Learned estimates of DFT results for possibly hypothetical materials (not calculations):

## Rh2Sn on CdZnTe2(001)
ML-r2SCAN results
interface energy E_int: 0.78 J/m2

## scandium on a boron phosphide (110) substrate
ML-r2SCAN results
interface energy E_int: -2.09 J/m2

## tetragonal DyCuOTe (No. 129)
ML-r2SCAN results
ε∞: 7.93

## cubic SrMn4Ni2F17 (No. 221)
ML-r2SCAN+U results
bulk modulus K: 102 GPa

## triclinic Sc2As4Pd4W (No. 1), (1-10) facet
ML-r2SCAN results
workfunction: 4.51 eV

## orthorhombic MgSn2O3 (No. 34)
ML-r2SCAN results
electron band mass: 0.47 mₑ

## CuSnO3 (I-4m2), Sn vacancy
ML-HSE06 results
remark: further charges may be stable
(0/+) level relative to the valence band maximum: 0.81 eV

## oxygen in copper at 500 K
ML-r2SCAN results
free energy of solute segregation to grain boundaries: -0.87 eV